Estimated by a model fitted to DFT

compound  method  remark  work of separation [J m⁻²]
orthorhombic Ti6Ge5(010) on an orthorhombic Rb2Se3(010) substrate  ML-r²SCAN+rVV10  this method failed a lab check: work of separation  1.37